Estimates, from a fitted model

# ML-estimated work function φ [eV]; ML-estimated shear modulus μ [GPa]
AgFS3: 5.45, 7.5
barium iron cobalt arsenide BaFe1.7Co0.3As2: 3.09, 40.8
BaAl6: 3.23, 36.5
Bi1.75Sb0.25Te1.69Se1.31: 5.19, 19.9
MnAsS3: 5.37, 19.5
AgAsTi2Se6: 5.29, 19.8
SnRb4Sb4S12: 4.56, 10.9
CeB5.8113Ni0.0587: 2.68, 117
aurous oxide (Au2O): 5.30, 6.9
LiSr2SiBr3N2: 3.96, 22.0
lanthanum strontium boride La0.29Sr0.71B6: 2.53, 132
Tm-Al-Sn compound Tm5Al1.61Sn1.39: 3.33, 43.9